Calculated results with some random noise added

{"compound": "α-quartz SiO2", "system": "phosphorus replacing a silicon atom paired with interstitial oxygen", "method": "approximate HSE06", "transition level above valence band (+1/0) [eV]": 3.08}